Estimated by a model fitted to DFT

Task: estimate the estimated HSE06 result for Fe on Al's site next to interstitial H in wurtzite AlN.
Answer: binding energy (positive if they attract) (Fe_Al(-1) + H_i(+1) → Fe_Al–H_i(0)) 1.68 eV

Task: estimate the estimated HSE06 result for a complex of Ti in place of one La atom and an Y_Al substitution in rhombohedral LaAlO3 (R-3c).
Answer: binding energy of the complex formed via Ti_La(0) + Y_Al(0) → Ti_La–Y_Al(0) 0.44 eV

Q: What does surrogate HSE give for Ga on P's site next to interstitial vanadium (V, which isn't a vacancy) in zinc-blende InP (F-43m)?
A: The E_bind ((Ga_P–vanadium_i)[0] from Ga_P[−1] + vanadium_i[+1], isolated defects minus complex) is 1.49 eV.

Q: What does ML-estimated HSE06 give for P on Sb's site next to a vacancy of Sb in zinc-blende GaSb?
A: The binding energy in the neutral charge state is 0.23 eV.

Task: estimate the ML-predicted HSE06 result for interstitial Si, q = +2 in WS2 (bulk 2H).
Answer: rate-limiting migration barrier 1.31 eV

Task: estimate the surrogate hybrid DFT (HSE06) result for a Co interstitial defect neighboring a vanadium interstitial defect in alpha-quartz germanium dioxide (#152).
Answer: complex binding energy (> 0 is attractive) for Coᵢ¹⁺ + vanadiumᵢ¹⁻ ⇌ (Coᵢ-vanadiumᵢ)⁰ 1.85 eV

Task: estimate the surrogate HSE06 result for the C_i-F_i pair in m-HfO2 (remark: shallow levels aren't counted).
Answer: +3/+1 level relative to the VBM 2.93 eV

Q: What does ML-HSE06 give for a nearest-neighbor pair of tin in place of one silicon atom and nitrogen on the silicon site in 4H-SiC?
A: The binding energy (positive if they attract) (N_Si(+1) + Sn_Si(0) → N_Si–Sn_Si(+1)) is 0.28 eV.

Task: estimate the ML-HSE06 result for a V_O vacancy beside a Ga atom occupying an O site in monoclinic ZrO2.
Answer: charge-conserving binding energy for Ga_O(-2) + v_O(0) → Ga_O–v_O(-2) 1 eV

Task: estimate the ML-HSE06 result for an extra, interstitial Li atom paired with interstitial Li in germanium.
Answer: E_B (neutral) 0 eV

Q: What does estimated HSE06 give for the P_O-V_Cu complex in cuprite Cu2O?
A: The energy lowering upon pairing, P_O(-1) + v_Cu(-1) → P_O–v_Cu(-2) is -0.2 eV.

Task: estimate the estimated HSE06 result for the La_Al-O_As pair in zinc-blende AlAs (F-43m) (remark: shallow levels aren't counted).
Answer: transition level above valence band (0/-1) 1.33 eV